ML estimates (not calculations)

Sb(0001) on HfSiO4(100) (zircon structure) by ML-r²SCAN+rVV10 with HSE06 band edges -> electron barrier 2.67 eV
film of Au(001) on CaO(001) by ML-r²SCAN+rVV10 with HSE06 band edges -> electron barrier 3.43 eV
film of CuZn(110) on Si-terminated La₂SiO₅(010) by ML-r²SCAN+rVV10 with HSE06 band edges -> electron barrier 2.31 eV
film of Ir(001) on HfGeO₄(112) by ML-r²SCAN+rVV10 with HSE06 band edges -> electron barrier 3.02 eV